Estimates from a network trained on simulations for materials that may not exist (not first-principles results)

Task: estimate the ML-DFT (r2SCAN) result for GaCu5Ni6 [P1].
Answer: ρ(300 K) 6.3 micro-ohm cm

Task: estimate the ML-hybrid DFT (HSE06) result for Nd on Ag's site in AgGaTeSe [Cc] (remark: further charges may be stable; 4f levels left out).
Answer: (+/0) charge transition level above the VBM 1.19 eV

Task: estimate the ML-DFT (r2SCAN) result for a film of MnGa on amorphous SiO2 (remark: a learned potential made the glass; this method failed a lab check).
Answer: effective work function 4.32 eV

Q: What does ML-DFT (r2SCAN) give for the Os2Si(100) surface [Pnma]?
A: The electron work function is 4.82 eV.

Q: What does ML-r2SCAN+rVV10 with HSE06 band edges give for I4/mmm TaNi2(001) on R3m InSe(0001) (remark: this method failed a lab check)?
A: The n-type SBH is 0.39 eV.

Q: What does ML-r2SCAN+rVV10 give for CdZn3Se4 [P-43m]?
A: The predicted band gap is 1.55 eV.

Q: What does ML-r2SCAN+rVV10 give for amorphous Ge14Co10Se76 (remark: a learned potential made the glass)?
A: The elastic modulus is 15.8 GPa.

Q: What does ML-DFT (PBEsol) give for the Ag2Pd5V(103) surface [I4/mmm]?
A: The surface formation energy is 1.73 J/m^2.

Task: estimate the ML-r2SCAN with HSE06 band edges result for a Mg3La/Ge(001) Schottky contact (remark: this method failed a lab check).
Answer: n-type SBH 0.30 eV

Q: What does ML-GW (G0W0@r2SCAN) give for SnAg2RaSe4 [I222]?
A: The predicted band gap is 1.21 eV.

Q: What does ML-DFT (r2SCAN) give for Zr14Hf7N24 [P4_1]?
A: The G is 149 GPa.

Task: estimate the ML-DFT (r2SCAN) result for SnAlIn [F-43m].
Answer: formation energy 0.17 eV/atom

Q: What does ML-DFT (r2SCAN) give for In2Sr4S5 [R-3m]?
A: The G is 24.2 GPa.

Q: What does ML-DFT (r2SCAN) give for La3As2Te [I4/mmm]?
A: The bulk modulus B is 65 GPa.

Task: estimate the ML-DFT (r2SCAN) result for SnSr2AlF6 [R-3].
Answer: bulk modulus B 61 GPa

Task: estimate the ML-DFT (r2SCAN) result for a single Sn ↔ Sc site swap in Sn2Sc [I4_1/amd] (charge: 0).
Answer: formation energy of a close antisite pair 2.08 eV